1. InGaSnOx glass (In:Ga:Sn = 62:26:12): ML-r²SCAN+rVV10 (remark: a learned potential made the glass) formation energy -1.83 eV/atom
2. BaHf15Mg2Sc2 (P4/mmm): ML-DFT-r2SCAN energy of formation 0.05 eV/atom
3. La6Y6SnRu6 (Im-3): ML-DFT-r2SCAN energy of formation -0.34 eV/atom
4. bilayer Nb3Cl8: ML-r²SCAN+rVV10 (remark: this method failed a lab check) work of separation 0.232 J/m²
5. YMg2Fe3S4 (P-3m1), S interstitial migration, path: the easiest: ML-r²SCAN on a learned potential's paths migration barrier 0.88 eV
6. Ga4SiO8 (C2/m), Si-site As: ML-DFT-HSE06 (remark: further charges may be stable) transition level above valence band (+1/0) 3.51 eV
7. Ba7SrTi8O24 (I4mm), (118) slab: an ML model of the study of adsorption in HSE06+D4 (starting from r²SCAN's structures) adsorption energy of H2O by HSE06+D4 -1.00 eV
8. LaSe2F (P-1): ML-DFT-r2SCAN mean electron mass 0.50 m_e
9. monoclinic double perovskite strontium yttrium niobate, H interstitial defect: an ML model of the study of a defect (r²SCAN, against HSE06's band edges) (remark: further charges may be stable) defect's formation energy in mid-gap, under the growth that favours it 0.42 eV
10. non-crystalline Co0.59Hf0.18B0.12Si0.11: ML-DFT-r2SCAN (remark: a learned potential made the glass; the modulus is about 15% above a fully relaxed glass's) Young's modulus 165 GPa
11. ScZrMn4 (F-43m), (110) slab: an ML model of the study of adsorption in HSE06+D4 (starting from r²SCAN's structures) adsorption energy of H by HSE06+D4 -1.08 eV
12. TlOF (thallium oxyfluoride) (Pnma), (102) slab: ML-r²SCAN+rVV10 surface energy 0.76 J/m2
13. MgZrSe3 (R-3): ML-DFT-r2SCAN electronic permittivity by r2SCAN 8.8
14. Sc12U6Se6S3N13 (I-4m2): ML-DFT-PBEsol phonon-limited resistivity at 300 K 85 μΩ cm
15. a-ZrO2 covered by Tc3Cu: ML-DFT-r2SCAN (remark: a learned potential made the glass; this method failed a lab check) effective work function 4.20 eV
16. P6/mmm ZrB2 (10-11)/P63/mmc Er (10-10) interface: ML-r²SCAN+rVV10 (remark: this method failed a lab check) work of separation 3.15 J/m²